These notes report only estimates from a machine-learned model of what the named methods would give, not calculations or measurements. Some random noise has been added.

Modelling the nearest-neighbour configuration of a single Ca atom replacing Ge and one Cu atom in an interstitial position in Ge (Fd-3m) with surrogate HSE06, one finds that the complex binding energy (sum of the two neutral formation energies minus that of the neutral pair) is 2.59 eV.
The surrogate HSE06 value of the binding energy (cost of moving the two defects far apart, all species neutral) for the first-neighbour pair formed by an adsorbed Ti atom and the F_S substitutional defect in monolayer WS2 is 3.6 eV.
The surrogate HSE06 functional places the binding energy (drop in energy from two distant neutral defects to one neutral pair) for a defect pair in Ge (Fd-3m) with one O atom in an interstitial position next to the Ni interstitial at 0.6 eV.
The surrogate HSE06 defect-defect binding energy for vanadium occupying one Ti site adjacent to Se occupying one O site in TiO2 (P42/mnm) (remark: all defects neutral) is 0.1 eV.
With the surrogate HSE06 functional, the interstitial-to-cluster binding energy for the defect in germanium made by adding Ni at an interstitial site to a cluster of three In substituted next to a vacancy (remark: all defects neutral) works out to 1.4 eV.
When Bi at a site normally held by Si at the interface that Si(001) forms with NbS (relaxed from COD 1539266) (remark: an idealized interface) is treated with surrogate r2SCAN, the energy of segregation (dopant at the optimal interface site minus dopant in the semiconductor) is -1.6 eV.
For reference, the surrogate HSE06 interstitial detachment energy (cost of moving the added interstitial far from the cluster, all species neutral) for interstitial Ag added to the SbV cluster in germanium is 3.3 eV.
If surrogate r2SCAN is used for the Al_Si substitutional defect located at the Si(111)/Sr boundary (remark: an idealized interface), the resulting minimum segregation energy (interface minus semiconductor interior, at the most favourable site) is about -1.6 eV.
Our surrogate HSE06 estimate of the association energy (energy released on pairing, with all species neutral) for a pair of adjacent defects in Sc2O3 comprising an interstitial F atom and the Sc vacancy is 1.1 eV.
System: a single Ni interstitial directly beside interstitial Mn in Si (Fd-3m) (remark: all defects neutral); functional: surrogate HSE06; binding energy: 1.5 eV.
For Si (Fd-3m) containing the Hf_Si substitutional defect and the Zr-on-Si substitution as nearest neighbours, the neutral-pair binding energy at the surrogate HSE06 level of theory is 1.8 eV.
Surrogate HSE06 | the Ge4V cluster in silicon after capturing the Li_i defect | trapping energy (energy released when the neutral cluster binds one more neutral interstitial) | about 1.5 eV
Note that the surrogate r2SCAN+rVV10 relaxed work of adhesion for Ti(0001) on CaF2(111) (fluorite structure) with F at a dose of 3.4e14 cm^-2 between them (remark: this method failed a lab check: a work of adhesion's change between two substrates) is about 0.8 J/m².
Result for an interface between amorphous Al0.6Si0.4O1.7 and Si(001) containing Ge on a host lattice site (remark: an idealized interface; a learned potential made the glass), surrogate r2SCAN level, best-site segregation energy (interface minus semiconductor interior): 0.4 eV.
